Formula, Symmetry, Functional, G [GPa]
Ho3AsS2, Immm, ML-r2SCAN+rVV10, 61
Ca3Al2Si2, No. 71, ML-r2SCAN, 40.0